Within ML-hybrid DFT (HSE06), BiIr2Se3 (P-3m1) is found to have an estimated E_gap of 0.00 eV. tetragonal CaZn4Al10Se20 (#82) was studied in ML-hybrid DFT (HSE06), where its estimated E_gap equals 3.22 eV. KBe4NbO7 (P63mc) was studied in ML-hybrid DFT (HSE06), where its estimated E_gap equals 4.95 eV. Within ML-hybrid DFT (HSE06), orthorhombic CaHf3MnO8 (#63) is found to have an estimated E_gap of 4.26 eV. monoclinic Rb2Cu3O4 (#12) was studied in ML-hybrid DFT (HSE06), where its estimated E_gap equals 2.50 eV. Within ML-hybrid DFT (HSE06), tetragonal Sr4As2Sb (#122) is found to have an estimated E_gap of 0.00 eV. trigonal Ca5AlInS2O6 (#157) was studied in ML-hybrid DFT (HSE06), where its estimated E_gap equals 3.43 eV. Within ML-hybrid DFT (HSE06), monoclinic RuHfSe4 (#10) is found to have an estimated E_gap of 0.21 eV. triclinic AgCuMgSiTe3Cl (#1) was studied in ML-hybrid DFT (HSE06), where its estimated E_gap equals 1.84 eV. hexagonal Fr3Rb2AgAs2 (#194) was studied in ML-hybrid DFT (HSE06), where its estimated E_gap equals 0.63 eV. Within ML-hybrid DFT (HSE06), tetragonal Ag2NaMnF6 (#139) is found to have an estimated E_gap of 3.09 eV. Within ML-hybrid DFT (HSE06), tetragonal NaAgGa2Te4 (#121) is found to have an estimated E_gap of 0.83 eV. monoclinic Sr2MgGe2N2 (#11) was studied in ML-hybrid DFT (HSE06), where its estimated E_gap equals 0.00 eV. K2Ti4O9 (P-3c1) was studied in ML-hybrid DFT (HSE06), where its estimated E_gap equals 4.71 eV. Within ML-hybrid DFT (HSE06), orthorhombic Zn4Hg4Se3S5 (#63) is found to have an estimated E_gap of 1.39 eV. Within ML-G0W0 with spin-orbit coupling, Sn3O4F4 (P2/c) is found to have an estimated E_gap of 4.81 eV. triclinic K4Na8Al3H12N3 (#2) was studied in ML-hybrid DFT (HSE06), where its estimated E_gap equals 3.12 eV. Within ML-hybrid DFT (HSE06), monoclinic Rb3VZn3Si12P4 (#10) is found to have an estimated E_gap of 0.56 eV. AgCoPo4 (P2/m) was studied in ML-hybrid DFT (HSE06), where its estimated E_gap equals 0.00 eV. Within ML-hybrid DFT (HSE06), orthorhombic Y3UNbO10 (#71) is found to have an estimated E_gap of 3.16 eV. Within ML-HSE06+D3, rhombohedral LiVF6 (#148) is found to have an estimated E_gap of 5.18 eV. orthorhombic Li2SrBr4 (#62) was studied in ML-hybrid DFT (HSE06), where its estimated E_gap equals 5.85 eV. Within ML-GW (G0W0 from r²SCAN), orthorhombic MnBaF6 (#21) is found to have an estimated E_gap of 6.80 eV. tetragonal MgCdSi17Sn12As5 (#82) was studied in ML-hybrid DFT (HSE06), where its estimated E_gap equals 0.00 eV.